Surrogate-model predictions for materials that may not exist (not calculations):

When Pb₆SiO₈ in P1̄, triclinic is calculated with ML-DFT (r2SCAN) (remark: without LO-TO splitting), the highest optical phonon frequency at Γ is 838 1/cm.